Estimates, from a fitted model

For each compound: ML-estimated electron effective mass [m_e]; ML-estimated Debye temperature θ_D [K]
CeCu3Se5: 3.9 220
Ca3Ga0.95In0.05As3: 0.35 299
C3N: 1.0 520
EuC2S2O2: 2.9 235
SnN: 0.27 348
RhPSe4: 0.62 202
Ge0.95Ti0.05O2 [P3121]: 0.69 374
Sr3N2 (strontium nitride): 0.26 292
K5Ga2Cl11: 0.61 190
Ca0.99Sr0.01O [Fm-3m]: 0.63 640
Ca2HoTaO6: 1.1 466
InMgFeO4: 3.6 533
ZnFe2S4: 1.5 344
Ca2Ge3PbHgO10: 0.68 318
GeC: 0.38 741
SrYb2Se4: 1.5 213
Zn2Si: 0.29 413